Compound; Symmetry; Case; Theory; Surface formation energy [J m-2]
Mg₃TeSe₂; C2/c; (100) facet; ML-r²SCAN; 0.4